ML-r2SCAN meta-GGA gives Ag16Cu8BiN4(PN4)7 (space group P1) an energy of formation of 0.2 eV per atom.

ML-r2SCAN meta-GGA gives Li7TaO6 (space group P-1) a static permittivity of 13.

ML-r2SCAN meta-GGA gives the (01-12) surface of BaCa2Pd9 (space group R-3m) a surface energy of 1.2 J/m².

an ML model of the study of adsorption in HSE06+D4 (starting from r2SCAN's structures) predicts that a (21-30)-oriented surface of BaAu3Te3 (space group P63/m) has an adsorption energy of CO by HSE06+D4 of -0.5 eV.

ML-r2SCAN meta-GGA gives LiAc2TcO6 (space group P21/c) a hole mass of 8 m_e.

ML-r2SCAN meta-GGA predicts that the TaSn2/InGaP2 (110) interface has an interface energy of 0.8 J/m².

an ML model of a dielectric-dependent hybrid+SOC predicts that the β-AlInxGa1−xO3 (x = 0.5)/β-(AlxGa1−x)2O3 (x = 0.25) heterojunction, pseudomorphic on β-Al0.5Ga1.5O3(010) (remark: this method failed a lab check) has a hole barrier from the first layer into the second of -0.1 eV.

ML-r2SCAN meta-GGA predicts that Y2Ni4ZnGa3 (space group P-4m2) has an energy of formation of -0.5 eV per atom.